Rough figures, taken from calculations and perturbed at random

approximate DFT-r2SCAN predicts that diffusion of silicon-site carbon via silicon vacancies in elemental silicon (Si) (space group Fd-3m) (diamond-cubic, neutral charge state, unpaired electrons: 2) (remark: If the spin changes on the way, to 0 unpaired electrons, the barrier in r2SCAN could be as low as 2.46 eV; If the spin changes on the way, to 0 unpaired electrons, the barrier in HSE06 could be as low as 2.37 eV) has a three-dimensional migration energy of 2.74 eV.
approximate DFT-HSE06 gives Cl on O's site next to Sr on Zr's site in monoclinic ZrO2 (space group P21/c) an association energy for (Cl_O–Sr_Zr)⁻ from Cl_O⁺ + Sr_Zr²⁻ (energy released on pairing) of 1.22 eV.
approximate DFT-HSE06 predicts that the scandium-vacancy pair (ScHf–VO) in polar orthorhombic hafnium(IV) oxide (space group Pca21) has an association energy for (Sc_Hf–V_O)⁺ from Sc_Hf⁻ + V_O²⁺ (energy released on pairing) of 0.74 eV.
approximate DFT-r2SCAN predicts that diffusion of gallium-site yttrium via gallium vacancies in gallium sesquioxide (Ga2O3) (space group C2/m) (β-phase, 3- charge state) (remark: r2SCAN's barrier changed by +0.34 eV from the smaller supercell to the larger, so it may not be converged in the cell's size; In r2SCAN a form with the empty site further from the guest, or the host further rearranged, lies up to 0.2 eV below the lowest compact form) has a barrier to migration in the [0 1 0] direction of 1.82 eV.
approximate DFT-HSE06 predicts that the oxygen-phosphorus pair (OC–PSi) in 4H-carborundum has an association energy for E_F = E_v + E_g/2 (energy released on pairing) of 0.01 eV.
approximate DFT-HSE06 predicts that the oxygen-oxygen pair (O_i–O_i) in sapphire (aluminum(III) oxide) (remark: O_i–O_i(-4) may not be converged) has an association energy for (O_i–O_i)⁴⁻ from O_i²⁻ + O_i²⁻ (energy released on pairing) of 0.42 eV.
approximate DFT-HSE06 gives the cadmium-phosphorus pair (CdGa–PN) in wurtzite gallium mononitride (remark: Cd_Ga–P_N can rearrange into a lower defect) an association energy for neutral pair from neutral constituents (energy released on pairing) of 1.08 eV.